# ML estimates for known or invented materials

We ran ML-r2SCAN+rVV10 and r2SCAN on ordered Ba<sub>0.5</sub>Ca<sub>1.5</sub>CdAs<sub>2</sub> in Cmc2<sub>1</sub>, No. 36 and found that its longitudinal g<sub>max</sub> is 77 mV m/N.
When BaSrCdAs2 in Cmc21 is calculated with ML-r2SCAN+rVV10 and r2SCAN, the longitudinal g<sub>max</sub> is 133 mV m/N.
When Sr2AcAlS5 in Cmc21 is calculated with ML-DFT-r2SCAN, the longitudinal g<sub>max</sub> is 52 mV m/N.
When ZrNbP<sub>3</sub>O<sub>12</sub> in R3c, No. 161 is calculated with ML-DFT-r2SCAN, the longitudinal g<sub>max</sub> is 15 mV m/N.
When In7GaSb8 in F-43m is calculated with ML-r2SCAN+rVV10 and r2SCAN, the longitudinal g<sub>max</sub> is 15 mV m/N.
We ran ML-DFT-r2SCAN on NaCa(CO<sub>3</sub>)(OH) in Pc, No. 7 and found that its longitudinal g<sub>max</sub> is 108 mV m/N.
We ran ML-r2SCAN and HSE06 on Cd3Zn2TeSe4 in R3m and found that its longitudinal g<sub>max</sub> is 35 mV m/N.
We ran ML-DFT-r2SCAN on TiCu<sub>2</sub>Se<sub>3</sub> in Imm2, No. 44 and found that its longitudinal g<sub>max</sub> is 31 mV m/N.
We ran ML-DFT-r2SCAN on Ag<sub>3</sub>Mg<sub>4</sub>As<sub>3</sub>O<sub>11</sub> in P3<sub>1</sub>12, No. 151 and found that its longitudinal g<sub>max</sub> is 19 mV m/N.
When VSc<sub>4</sub>P<sub>3</sub>S<sub>16</sub> in R3m, No. 160 is calculated with ML-r2SCAN+rVV10 and r2SCAN, the longitudinal g<sub>max</sub> is 88 mV m/N.
We ran ML-DFT-r2SCAN on ZnBC<sub>4</sub>N<sub>4</sub> in P-43m, No. 215 and found that its longitudinal g<sub>max</sub> is 131 mV m/N.
We ran ML-r2SCAN+rVV10 and r2SCAN on SnZnAsP in I2<sub>1</sub>2<sub>1</sub>2<sub>1</sub>, No. 24 and found that its longitudinal g<sub>max</sub> is 4 mV m/N.
We ran ML-DFT-r2SCAN on Zn<sub>2</sub>Cs<sub>3</sub>SbO<sub>6</sub> in P3<sub>1</sub>12, No. 151 and found that its longitudinal g<sub>max</sub> is 27 mV m/N.
We ran ML-DFT-r2SCAN on Sc2TeO6 in P321 and found that its longitudinal g<sub>max</sub> is 6 mV m/N.
We ran ML-DFT-r2SCAN on ordered Ga<sub>0.75</sub>Al<sub>0.25</sub>N in P2, No. 3 and found that its longitudinal g<sub>max</sub> is 28 mV m/N.
When AlZn<sub>2</sub>AuS<sub>4</sub> in I-42m, No. 121 is calculated with ML-r2SCAN+rVV10 and r2SCAN, the longitudinal g<sub>max</sub> is 42 mV m/N.
We ran ML-DFT-r2SCAN on ZrPbO<sub>4</sub> in I4<sub>1</sub>md, No. 109 and found that its longitudinal g<sub>max</sub> is 5 mV m/N.
When Al<sub>3</sub>TlSb<sub>4</sub> in P-43m, No. 215 is calculated with ML-r2SCAN+rVV10 and r2SCAN, the longitudinal g<sub>max</sub> is 11 mV m/N.
When MoOF<sub>3</sub> in P2<sub>1</sub>2<sub>1</sub>2<sub>1</sub>, No. 19 is calculated with ML-r2SCAN+U and HSE06, the longitudinal g<sub>max</sub> is 28 mV m/N.
We ran ML-r2SCAN+rVV10 and r2SCAN on MgGeAsP in I2<sub>1</sub>2<sub>1</sub>2<sub>1</sub>, No. 24 and found that its longitudinal g<sub>max</sub> is 14 mV m/N.
We ran ML-r2SCAN+rVV10 and r2SCAN on ordered Mg<sub>0.125</sub>Cd<sub>0.875</sub>Te in F-43m, No. 216 and found that its longitudinal g<sub>max</sub> is 32 mV m/N.
We ran ML-r2SCAN+rVV10 and r2SCAN on Ba2ScInO5 in P2221 and found that its longitudinal g<sub>max</sub> is 17 mV m/N.
When Al<sub>5</sub>KSe<sub>8</sub> in P-42m, No. 111 is calculated with ML-r2SCAN+rVV10 and r2SCAN, the longitudinal g<sub>max</sub> is 54 mV m/N.
We ran ML-DFT-r2SCAN on HgCd<sub>3</sub>Zn<sub>2</sub>Te<sub>6</sub> in C222<sub>1</sub>, No. 20 and found that its longitudinal g<sub>max</sub> is 11 mV m/N.